Estimates, from a fitted model

For P0.5SSb0.5: ML-estimated band-gap energy ≈ 2.08 electron-volts
Per our discussion, KHf4P12 has an ML-estimated phononic thermal conductivity of 3.3 W/m·K.
material=AgPtSi, property=ML-estimated Debye temperature θ_D, value=270 K
In Se0.33S0.67, ML-estimated linear expansion coefficient is 39 10⁻⁶/K.
# ML-estimated band gap of Cd0.2Mg0.8S (P63mc, No. 186): 5.1 eV
Na2H6PdGe4N4O3 (P-1, No. 2) datasheet
ML-estimated atomic volume (typ.): 13.47 Å³/atom
Students should remember that Na0.03Li1.97Bi2Al2Cl8O3 has an ML-estimated E_g of 3.7 electron-volts.
Slide 4: Cs2.95K0.05NaMo2O8 at a glance
ML-estimated highest Γ-point phonon frequency: 27.7 THz